largely disordered AuTl on amorphous HfO2 with 2 O/nm² between them
functional: ML-r2SCAN meta-GGA
remark: a learned potential made the glass
unrelaxed work of separation: 1.58 J m⁻²

crystalline NbTaC2 deposited on amorphous HfSiO4
functional: ML-r2SCAN meta-GGA
remark: a learned potential made the glass
unrelaxed work of separation: 1.18 J m⁻²

crystalline MoTiN2 deposited on amorphous HfO2
functional: ML-r2SCAN meta-GGA
remark: a learned potential made the glass
unrelaxed work of separation: 1.99 J m⁻²

Zr3Ga on amorphous ZrO2
functional: ML-r2SCAN meta-GGA
remark: a learned potential made the glass
unrelaxed work of separation: 3.79 J m⁻²

Pb3Al deposited on amorphous SiO2
functional: ML-r2SCAN meta-GGA
remark: a learned potential made the glass
unrelaxed work of separation: 0.06 J m⁻²

Hf3Tl deposited on amorphous HfO2
functional: ML-r2SCAN meta-GGA
remark: a learned potential made the glass
unrelaxed work of separation: 2.82 J m⁻²

crystalline IrWC2 deposited on amorphous HfO2, with 7 O/nm² at the interface
functional: ML-r2SCAN meta-GGA
remark: a learned potential made the glass
unrelaxed work of separation: 2.46 J m⁻²

RuSc deposited on amorphous HfSiO4
functional: ML-r2SCAN meta-GGA
remark: a learned potential made the glass
unrelaxed work of separation: 2.64 J m⁻²

crystalline W3BaN4 deposited on amorphous HfO2
functional: ML-r2SCAN meta-GGA
remark: a learned potential made the glass
unrelaxed work of separation: 1.86 J m⁻²

crystalline Ir deposited on amorphous HfSiO4
functional: ML-r2SCAN meta-GGA
remark: a learned potential made the glass
unrelaxed work of separation: 0.74 J m⁻²

crystalline NbAlN2 deposited on amorphous SiO2
functional: ML-r2SCAN meta-GGA
remark: a learned potential made the glass
unrelaxed work of separation: 1.80 J m⁻²

largely disordered Zr3Ir on amorphous Al2O3
functional: ML-r2SCAN meta-GGA
remark: a learned potential made the glass
unrelaxed work of separation: 3.90 J m⁻²

largely disordered NiTa deposited on amorphous Al2O3, with 4.5 O/nm² at the interface
functional: ML-r2SCAN meta-GGA
remark: a learned potential made the glass
unrelaxed work of separation: 2.66 J m⁻²

largely disordered Hf3La deposited on amorphous Al2O3, with 7 O/nm² at the interface
functional: ML-r2SCAN meta-GGA
remark: a learned potential made the glass
unrelaxed work of separation: 2.77 J m⁻²

crystalline Mo3TaC4 deposited on amorphous ZrO2, with 7 O/nm² at the interface
functional: ML-r2SCAN meta-GGA
remark: a learned potential made the glass
unrelaxed work of separation: 2.85 J m⁻²

MgSi deposited on amorphous HfO2, with 7 O/nm² at the interface
functional: ML-r2SCAN meta-GGA
remark: a learned potential made the glass
unrelaxed work of separation: 3.50 J m⁻²

Zn3W deposited on amorphous HfO2
functional: ML-r2SCAN meta-GGA
remark: a learned potential made the glass
unrelaxed work of separation: 1.08 J m⁻²

crystalline Mo3Ti on amorphous HfO2
functional: ML-r2SCAN meta-GGA
remark: a learned potential made the glass
unrelaxed work of separation: 2.92 J m⁻²

Ba3Bi deposited on amorphous SiO2
functional: ML-r2SCAN meta-GGA
remark: a learned potential made the glass
unrelaxed work of separation: 2.59 J m⁻²

AuSr deposited on amorphous HfO2
functional: ML-r2SCAN meta-GGA
remark: a learned potential made the glass
unrelaxed work of separation: 2.04 J m⁻²

ScSb deposited on amorphous ZrO2
functional: ML-r2SCAN meta-GGA
remark: a learned potential made the glass
unrelaxed work of separation: 2.05 J m⁻²

largely disordered AlHf deposited on amorphous HfSiO4
functional: ML-r2SCAN meta-GGA
remark: a learned potential made the glass
unrelaxed work of separation: 2.42 J m⁻²

TiTc deposited on amorphous Al2O3
functional: ML-r2SCAN meta-GGA
remark: a learned potential made the glass
unrelaxed work of separation: 3.03 J m⁻²

BeTa on amorphous Al2O3 with 2 O/nm² between them
functional: ML-r2SCAN meta-GGA
remark: a learned potential made the glass
unrelaxed work of separation: 2.75 J m⁻²